These calculated values have been blurred a little, so none is exact

approximate HSE06 gives Sn_Hf-Sn_Hf in monoclinic HfO2 a binding energy (positive if they attract) (Sn_Hf(-2) + Sn_Hf(0) → Sn_Hf–Sn_Hf(-2)) of 0.08 eV.